Surrogate-model predictions

[ML-estimated r2SCAN+rVV10] tetragonal CuAl2(110)/hexagonal ScTe(10-10) stack: work of separation (WoS) = 0.8 J m⁻²